Surrogate-model predictions

{"compound": "Sb2Te(0001)/TbMg(100) interface", "method": "ML-predicted r2SCAN+rVV10", "work of separation [J/m²]": 2.5}
{"compound": "Fe3Al(110)/BaPdS2(010) interface", "method": "ML-predicted r2SCAN+rVV10", "remark": "this method failed a lab check: work of separation", "work of separation [J/m²]": 1.54}
{"compound": "I4/m Nb5Se4(110) on Fm-3m ZrO2(110)", "method": "ML-predicted r2SCAN+rVV10", "remark": "this method failed a lab check: work of separation", "work of separation [J/m²]": 1.12}
{"compound": "R-3c Ni3C(01-12) on P-3m1 CaMg2N2(10-11)", "method": "ML-predicted r2SCAN+rVV10", "remark": "this method failed a lab check: work of separation", "work of separation [J/m²]": 2.48}
{"compound": "Pm-3m Ti3InN(111) on Fm-3m Pt(110)", "method": "ML-predicted r2SCAN+rVV10", "work of separation [J/m²]": 5.38}
{"compound": "Pd2Si(11-21)/TaO2(100) interface", "method": "ML-predicted r2SCAN+rVV10", "work of separation [J/m²]": 1.36}
{"compound": "Fm-3m TiN(100) on Pnnm Ti2Se(100)", "method": "ML-predicted r2SCAN+rVV10", "work of separation [J/m²]": 2.02}
{"compound": "P21/m HfTe3(001) on Fm-3m Li2S(111)", "method": "ML-predicted r2SCAN+rVV10", "remark": "this method failed a lab check: work of separation", "work of separation [J/m²]": 0.33}
{"compound": "C2/m Pt3Si(110) on Pmmn Cu3Sn(100)", "method": "ML-predicted r2SCAN+rVV10", "work of separation [J/m²]": 2.99}
{"compound": "PtP2(100)/AgAlS2(101) interface", "method": "ML-predicted r2SCAN+rVV10", "work of separation [J/m²]": 1.11}
{"compound": "Ti2GaN(0001)/Sb(0001) interface", "method": "ML-predicted r2SCAN+rVV10", "work of separation [J/m²]": 2.14}
{"compound": "P63/mmc Ru(10-11) on P-31c Ti6O(0001)", "method": "ML-predicted r2SCAN+rVV10", "work of separation [J/m²]": 6.35}
{"compound": "Ti(10-11)/LuIr2(110) interface", "method": "ML-predicted r2SCAN+rVV10", "work of separation [J/m²]": 5.53}
{"compound": "P63/mmc AuSn(10-11) on I-42m V3S(110)", "method": "ML-predicted r2SCAN+rVV10", "work of separation [J/m²]": 2.26}
{"compound": "TaGe2(0001)/Ba2ZrO4(001) interface", "method": "ML-predicted r2SCAN+rVV10", "remark": "this method failed a lab check: work of separation", "work of separation [J/m²]": 1.25}
{"compound": "Tc(10-11)/CuAu3(111) interface", "method": "ML-predicted r2SCAN+rVV10", "work of separation [J/m²]": 3.98}
{"compound": "HoRh(110)/Mo2C(010) interface", "method": "ML-predicted r2SCAN+rVV10", "work of separation [J/m²]": 3.57}
{"compound": "PdAs2(111)/Bi2GeTe4(0001) interface", "method": "ML-predicted r2SCAN+rVV10", "remark": "this method failed a lab check: work of separation", "work of separation [J/m²]": 0.81}
{"compound": "HfIr3(100)/PbS(100) interface", "method": "ML-predicted r2SCAN+rVV10", "remark": "this method failed a lab check: work of separation", "work of separation [J/m²]": 2.3}
{"compound": "LaMg2(100)/LaS(100) interface", "method": "ML-predicted r2SCAN+rVV10", "work of separation [J/m²]": 0.98}
{"compound": "ZrB2(0001)/Co2Al9(101) interface", "method": "ML-predicted r2SCAN+rVV10", "work of separation [J/m²]": 4.18}
{"compound": "CrB(111)/Si(110) interface", "method": "ML-predicted r2SCAN+rVV10", "remark": "this method failed a lab check: work of separation", "work of separation [J/m²]": 2.98}
{"compound": "Mo-terminated A15-structured Mo3Si(110)–Sc(0001) interface", "method": "ML-predicted r2SCAN+rVV10", "remark": "this method has passed no lab check, and failed one on pairs that react", "work of separation [J/m²]": 4.05}
{"compound": "FeNi(101)/CoAsS(100) interface", "method": "ML-predicted r2SCAN+rVV10", "remark": "this method failed a lab check: work of separation", "work of separation [J/m²]": 2.36}